ML-r²SCAN gives Fe63Sr10B27 glass (at.%) (remark: a learned potential made the glass) an energy of formation ΔEf of 0.1 eV atom⁻¹.

ML-r2SCAN+rVV10 predicts that amorphous Ga22Ge41Se37 (at.%) (remark: a learned potential made the glass) has an energy of formation ΔEf of -0.2 eV atom⁻¹.

ML-r2SCAN+rVV10 gives amorphous Ga15Ge51Se34 (at.%) (remark: a learned potential made the glass) an energy of formation ΔEf of -0.1 eV atom⁻¹.

ML-r2SCAN+rVV10 predicts that amorphous (In2O3)0.518(Al2O3)0.237(ZnO)0.246 (remark: a learned potential made the glass) has an energy of formation ΔEf of -2.1 eV atom⁻¹.

ML-r2SCAN+rVV10 gives amorphous Co31C44H25 (at.%, mass density 1.773 g cm⁻³) (remark: a learned potential made the glass) an energy of formation ΔEf of 0.4 eV atom⁻¹.

ML-r²SCAN gives Fe75Si11P14 glass (at.%) (remark: a learned potential made the glass) an energy of formation ΔEf of -0.1 eV atom⁻¹.

ML-r2SCAN+rVV10 gives amorphous Ti0.86La0.14O0.847N0.722 (remark: a learned potential made the glass) an energy of formation ΔEf of -2.5 eV atom⁻¹.

ML-r2SCAN+rVV10 predicts that amorphous As13Sb23Ge18Te46 (remark: a learned potential made the glass) has an energy of formation ΔEf of 0.1 eV atom⁻¹.